Estimates, from a fitted model

Table. ML-estimated heat of formation [eV/atom].
Al6UO12: -3.40
Yb6USnPd8: -0.83
Cs2PuAgCl6: -2.10
UBi2B2Rh2O12: -1.99
U2Hf3Ge2N2O11: -2.93
cubic PuGe3 [#221]: -0.48
UTeO4: -2.46
ThSiSe: -1.36
U1.2Zr1.8O6: -3.74
UMn2S6: -1.09
UTi2S6: -1.54
NpFeS4: -1.09
SrPuO3: -3.45
U2Ru2O7: -2.57
UMg: 0.07
UI2O: -2.14
hexagonal AmF3 [#176]: -4.10
K7Rb6Eu3Pu2Cl30: -2.30
Cs4ThPo2I16: -1.03
ThN6: -0.09
Th0.38Zr0.62SiO4: -3.56
Pu2AsRh9: -0.49
Co2ThGa: -0.45
YPaS4: -2.01